Estimates from a network trained on simulations for real and hypothetical materials.

With ML-r²SCAN+rVV10, we obtain for Na3AuTe2 (R-3c) a mean electron mass of 0.42 electron masses.
With ML-DFT (r2SCAN), we obtain for CaAl₂B₄Sb₂O₁₃ (P2₁/c) a mean electron mass of 1.69 electron masses.
Calculations on K₂MoO₃(TeO₃) (P2₁3) with ML-DFT (r2SCAN) yield a mean electron mass of 6.8 electron masses.
With ML-r²SCAN+rVV10, we obtain for C16H14Ag4I5N (Pc) a mean electron mass of 3.5 electron masses.